Machine-learning estimates, not calculations

Task: estimate the ML-estimated HSE06 result for a N_i-Ti_Al pair in cubic AlAs (remark: shallow levels aren't counted).
Answer: transition level below conduction band (0/-1) 0.43 eV

Q: What does ML-predicted HSE06 give for a Mo_Y-As_O pair in cubic Y2O3 (remark: shallow levels aren't counted)?
A: The transition level below conduction band (+2/+1) is 3.19 eV.

Task: estimate the estimated HSE06 result for a Ti_In-Si_In pair in cubic In2O3.
Answer: binding energy (positive if they attract) (Si_In(+1) + Ti_In(+1) → Si_In–Ti_In(+2)) -0.03 eV

Q: What does estimated HSE06 give for a Na_i-W_Zr pair in monoclinic ZrO2?
A: The binding energy (positive if they attract) (Fermi level at mid-gap) is -0.11 eV.

Task: estimate the estimated HSE06 result for a V_O-Ge_Sn pair in rutile SnO2 (space group P42/mnm).
Answer: binding energy (positive if they attract) (Ge_Sn(0) + v_O(+2) → Ge_Sn–v_O(+2)) 0.45 eV

Task: estimate the ML-HSE06 result for an Y_Ti-S_O pair in anatase TiO2.
Answer: binding energy (positive if they attract) (S_O(+6) + Y_Ti(-1) → S_O–Y_Ti(+5)) 0.65 eV

Task: estimate the estimated HSE06 result for Lu on Hf's site next to Sr on Hf's site in HfO2 (space group Pca21).
Answer: binding energy (positive if they attract) (between neutral defects) 0.54 eV

Q: What does ML-predicted HSE06 give for a Ca_Hf-Al_Hf pair in monoclinic HfZrO4 (space group Pc) (ordered alloy)?
A: The binding energy (positive if they attract) (Al_Hf(0) + Ca_Hf(0) → Al_Hf–Ca_Hf(0)) is 1.23 eV.